Estimated by a model fitted to DFT

formula, case, method, result
3C-SiC, P on C's site next to Sc on C's site, surrogate HSE06, binding energy (positive if they attract) (P_C(+1) + Sc_C(0) → P_C–Sc_C(+1)) 0.17 eV
monoclinic HfO2, Nb on the Hf sublattice in the first coordination shell of a single Te atom replacing O, surrogate HSE06, Fermi-level-dependent binding energy at mid-gap 0.55 eV
β-Ga2O3, Y atom occupying a Ga site beside substitutional S on the O sublattice, ML-estimated HSE06, binding energy (attraction positive) for S_O(+2) + Y_Ga(0) → S_O–Y_Ga(+2) -0.05 eV